Machine-learning estimates for possibly hypothetical materials (not simulated directly)

With ML-HSE06, we obtain for ReGe2 [C2/m] an estimated band gap of 0.00 eV.
With ML-HSE06, we obtain for Li2Mn8Mo7AuO33 [Imm2] an estimated band gap of 1.53 eV.
Calculations on Sb2ScP3 [P-3m1] with ML-HSE06 yield an estimated band gap of 0.00 eV.
Calculations on C17H16N2O4S [P-1] with ML-DD-r2SCANH with spin-orbit coupling yield an estimated band gap of 4.64 eV.